Machine-learning estimates, not calculations

bcc Cr(110)/hexagonal Dy(10-10) interface
functional: ML-predicted r²SCAN+rVV10
work of separation: 2.9 J/m²

Mo(110)/Si-ended RuSi(111) (caesium chloride structure) interface
functional: ML-predicted r²SCAN+rVV10
remark: this method has passed no lab check, and failed one on pairs that react
work of separation: 4.3 J/m²

P6/mmm LaGa2(0001) on I222 Ag2BaSnSe4(010)
functional: ML-predicted r²SCAN+rVV10
remark: this method failed a lab check: work of separation
work of separation: 2.5 J/m²

Fm-3m GeTe(100) on R-3m CuCrO2(1-102)
functional: ML-predicted r²SCAN+rVV10
work of separation: 0.7 J/m²

Cu3Au(111)/Ta-ended Ta2B(001) (CuAl2 structure) interface
functional: ML-predicted r²SCAN+rVV10
remark: this method has passed no lab check, and failed one on pairs that react
work of separation: 4 J/m²

Fm-3m HfN(100) on P6/mmm ScB2(10-11)
functional: ML-predicted r²SCAN+rVV10
work of separation: 2.1 J/m²

orthorhombic Rh2O3(100)/cubic Rb2S(110) interface
functional: ML-predicted r²SCAN+rVV10
work of separation: 0.9 J/m²

tetragonal YSi2(001)/CsCl-type ThTe(111) interface
functional: ML-predicted r²SCAN+rVV10
work of separation: 2.2 J/m²

fluorite-type PtIn2(111)/hexagonal Cd(0001) interface
functional: ML-predicted r²SCAN+rVV10
work of separation: 1.2 J/m²

P63/mmc Ru(10-10) on F-43m CdS(110)
functional: ML-predicted r²SCAN+rVV10
remark: this method failed a lab check: work of separation
work of separation: 2.1 J/m²

cubic SrHg(110)/rhombohedral RbSmO2(10-14) interface
functional: ML-predicted r²SCAN+rVV10
remark: this method failed a lab check: work of separation
work of separation: 0.7 J/m²

orthorhombic CaAg(001)/C15 ZrW2(100) interface
functional: ML-predicted r²SCAN+rVV10
work of separation: 2.5 J/m²

cubic V3Sn(100)/fcc Pt(110) interface
functional: ML-predicted r²SCAN+rVV10
work of separation: 5.4 J/m²

hexagonal TaSi2(10-11)/L21 Co2FeAl(111) interface
functional: ML-predicted r²SCAN+rVV10
work of separation: 4.9 J/m²

I-4 Ti3Ge(110) on I-43m Pd16S7(110)
functional: ML-predicted r²SCAN+rVV10
work of separation: 3.8 J/m²

B2 TiRe(100)/orthorhombic PtO2(110) interface
functional: ML-predicted r²SCAN+rVV10
remark: this method failed a lab check: work of separation
work of separation: 6 J/m²

Fm-3m Cu(100) on Fm-3m RbCl(100)
functional: ML-predicted r²SCAN+rVV10
remark: this method failed a lab check: work of separation
work of separation: 0.4 J/m²

TiSi2(001) (Cmcm)/cubic CdF2(111) interface
functional: ML-predicted r²SCAN+rVV10
remark: this method failed a lab check: work of separation
work of separation: 1 J/m²

antiperovskite Ti3AlN(100)/tetragonal BaNb4O6(100) interface
functional: ML-predicted r²SCAN+rVV10
work of separation: 4.4 J/m²

hexagonal Ru(0001)/trigonal SnS2(0001) interface
functional: ML-predicted r²SCAN+rVV10
remark: this method failed a lab check: work of separation
work of separation: 2.3 J/m²

tetragonal MoSi2(101)/antiperovskite Ti3InN(100) interface
functional: ML-predicted r²SCAN+rVV10
work of separation: 3.4 J/m²

hexagonal ScB2(11-20)/tetragonal TiGa3(112) interface
functional: ML-predicted r²SCAN+rVV10
work of separation: 3.3 J/m²

P2/c LuTaO4(010) on R-3m MgAl2Se4(0001)
functional: ML-predicted r²SCAN+rVV10
work of separation: 0.3 J/m²

CsCl-type LiTl(110)/orthorhombic SrZnO2(001) interface
functional: ML-predicted r²SCAN+rVV10
remark: this method failed a lab check: work of separation
work of separation: 1.3 J/m²